Crystal  Symmetry  System  Functional  Remark  Result
non-crystalline ZnO-SiO2 (molar ratio 59:41)  -  -  ML-r2SCAN  a learned potential made the glass  static dielectric constant 8.3
ScZn12 deposited on GaN(000-1)  -  -  ML-r2SCAN  -  interface energy 1.11 J/m²
bcc Li(100) on double perovskite Ca3WO6(001)  -  -  ML-r²SCAN+rVV10 with HSE06 band edges  this method failed a lab check  electron barrier 0.25 eV
non-crystalline Si0.6Bi0.4O1.29N0.34  -  -  ML-HSE06  a learned potential made the glass  estimated gap with tail states 3.29 eV
Mn-Co-Sn compound Mn3CoSn  P213, No. 198  (201) surface  ML-r2SCAN  -  surface energy 1.38 J/m²
La6Au3N2  I4/mmm  -  ML-r²SCAN, quasi-harmonic to first order  -  mean linear thermal expansion at 300 K by r2SCAN 10.9 10⁻⁶/K
cubic ScPt(111)/cubic HfPdSn(110)  -  -  ML-r²SCAN+rVV10  this method failed a lab check  work of separation 3.06 J/m²
Cd2Cu6HgGe3Se12  P3m1  Cu on Cd's site, in the growth that favours it most  ML-r²SCAN with HSE06 band edges  further charges may be stable  formation energy with Fermi level in mid gap 0.14 eV
yttrium aluminum indium nitride (YAl3InN5)  Amm2, No. 38  (100) surface  ML-r2SCAN  -  ionization energy 4.31 eV
Cr8Si12Ni5Pt5  P4/mmm, No. 123  -  ML-r2SCAN  -  plasma frequency 2.11 eV
SrZr0.25Ti0.75O3/Sr0.5Ca0.5TiO3 on SrZr0.75Ge0.25O3(001)  -  -  an ML model of a dielectric-dependent hybrid + spin-orbit coupling  this method failed a lab check  hole barrier from the first layer into the second -0.15 eV
TaNiSn  F-43m  -  ML-r2SCAN  -  bulk modulus 166 GPa
potassium cobalt sulfide (KCo5S8)  C2/m, No. 12  (101) surface, from the bulk band edges  ML-r²SCAN+rVV10  -  ionization energy 4.80 eV
scandium zirconium phosphide (ScZr2P2)  R-3m, No. 166  -  ML-r2SCAN  -  phonon-limited resistivity at 300 K 36.9 μΩ cm
ordered WSe0.5S1.5  Pm, No. 6  F-on-S substitution, under the most favorable growth conditions for the defect  ML-r²SCAN+rVV10 with HSE06 band edges  further charges may be stable  formation energy with Fermi level in mid gap 1.80 eV
Fe(110) on a ZnWO4(010) substrate  -  -  ML-r²SCAN+rVV10 with HSE06 band edges  -  electron barrier 0.44 eV
1L GeSe/HfSiS interface  -  -  ML-r²SCAN+rVV10 with HSE06 band edges  this method failed a lab check  electron barrier 1.40 eV
strontium niobium oxide (SrNb2O6)  C2221, No. 20  -  ML-r²SCANh  -  electronic permittivity 4.55
TiGa3Nb4  P4/mmm  -  ML-r2SCAN  -  formation energy -0.29 eV per atom
NaNdTiO4  P4/nmm  -  ML-r2SCAN  -  static dielectric constant 24.8
orthorhombic FeP2(001) covered by tetragonal Ba2CaWO6(110)  -  -  ML-r²SCAN+rVV10 with HSE06 band edges  -  valence offset (film less substrate) -2.49 eV
RuK2OF4  Pbam, No. 55  -  ML-r2SCAN  -  electron effective mass 16.9 electron masses
Sr3MgSnO6  R-3c  Mg on Sn's site  ML-HSE06  further charges may be stable  transition level above valence band (0/-1) 0.94 eV
lithium nickel gallium oxide (LiNi3GaO5)  C2/m, No. 12  (151) surface  ML-r²SCAN+U  -  ionization energy 5.22 eV